compound & space group & functional & polaronic electron mass [m0] \\
\hline
CaGd2TiO6 & R-3 & ML-r²SCAN & 14.0 \\
SnGeSi2 & I-42d & ML-r²SCAN & 0.293 \\
Cd$_2$Ca$_3$O$_5$ & Immm & ML-r²SCAN & 0.42 \\
Sc$_2$O$_2$Se & R-3 & ML-r²SCAN & 1.37 \\
Sr$_5$Te$_3$O$_{14}$ & Cmce & ML-r²SCAN & 0.96 \\
GeSeTe & P2$_1$/c & ML-r2SCAN+rVV10 and r2SCAN & 0.54 \\
In$_2$TeSO & P-1 & ML-r2SCAN+rVV10 and r2SCAN & 0.217 \\
K$_2$CeP$_2$O$_8$ & P2$_1$/c & ML-r²SCAN & 14.0 \\
SnBiO(AsO4) & P-1 & ML-r²SCAN & 1.63 \\
CaBi2O6 & P-31m & ML-r²SCAN & 0.51 \\
HgBe$_3$Ba$_2$P$_4$ & R3m & ML-r²SCAN & 0.61 \\
Sr5Mo3O14 & Cmce & ML-r²SCAN & 5.3 \\
Er2HfO5 & Pnma & ML-r²SCAN & 1.02 \\
IrBe$_4$O$_6$ & R-3c & ML-r2SCAN+U & 4.2 \\
Mg$_2$Rb$_3$I$_7$ & P-1 & ML-r2SCAN+rVV10 and r2SCAN & 0.67 \\
K$_3$TeO$_4$F & I4/mcm & ML-r²SCAN & 1.91 \\
Sn$_6$CuBa$_{18}$Sb$_2$O$_{36}$ & P6$_3$/mmc & ML-r²SCAN & 2.95 \\
YScAs$_2$O$_8$ & I-4m2 & ML-r²SCAN & 0.88 \\
ordered Cs$_{0.5}$Li$_{0.5}$F & C2/c & ML-r²SCAN & 1.65 \\
CsHoS2 & R-3m & ML-r²SCAN & 0.69 \\
K3Bi2Cl9 & P-3m1 & ML-r2SCAN+rVV10 and r2SCAN & 1.65 \\
BaCaBiAsO6 & R3 & ML-r²SCAN & 0.90 \\
Al$_{16}$PdBa$_7$O$_{32}$ & P1 & ML-r²SCAN & 11.2 \\
BiMnBaSbO$_6$ & P2$_1$/m & ML-r²SCAN & 1.20 \\
DyBaKO$_3$ & P31c & ML-r²SCAN & 1.23 \\
Zn2LuIO7 & P21 & ML-r²SCAN & 0.62 \\
Ta$_4$Sr$_5$O$_{15}$ & Pmm2 & ML-r²SCAN & 1.94 \\
CeNa$_3$O$_4$ & P2/c & ML-r²SCAN & 14.0 \\
MnSbF$_5$ & Pbam & ML-r²SCAN & 3.20 \\
SrZnBe$_2$B$_2$O$_6$F$_2$ & P-3 & ML-r²SCAN & 1.08 \\
Sn$_2$Sr$_3$O$_7$ & Cmc2$_1$ & ML-r²SCAN & 0.59 \\
Al$_2$CdTeO$_6$ & C2/c & ML-r²SCAN & 3.51 \\